Properties predicted by machine learning for known or invented materials:

[ML-r²SCAN+rVV10] R-3c InF3(10-11) on C2/m Ni3Sn4(100) (remark: this method failed a lab check): work of interfacial separation = 1.41 J/m2
[ML-r²SCAN+rVV10] hexagonal Al₅C₃N(0001) grown on tetragonal HfSiO₄(110) (remark: this method failed a lab check): work of interfacial separation = 0.75 J/m2
[ML-r²SCAN+rVV10] orthorhombic ZrO₂(110) grown on orthorhombic Ca₂Al₂O₅(010) (remark: this method failed a lab check): work of interfacial separation = 2.32 J/m2
[ML-r²SCAN+rVV10] rhombohedral AlF₃(0001) grown on cubic PrCd(110), fit 4 (remark: this method failed a lab check): work of interfacial separation = 1.58 J/m2
[ML-r²SCAN+rVV10] tetragonal SrMoO₄(112) grown on tetragonal Zr₃GeO₈(101) (remark: this method failed a lab check): work of interfacial separation = 1.47 J/m2
[ML-r²SCAN+rVV10] cubic LaMg(110) grown on tetragonal TaO₂(100) (remark: this method failed a lab check): work of interfacial separation = 2.05 J/m2
[ML-r²SCAN+rVV10] cubic GaSb(110) grown on rhombohedral MgCN₂(011̄2) (remark: this method failed a lab check): work of interfacial separation = 0.29 J/m2
[ML-r²SCAN+rVV10] F-43m BP(111)B on F-43m BAs(111)B, fit 2 (remark: this method failed a lab check): work of interfacial separation = 3.17 J/m2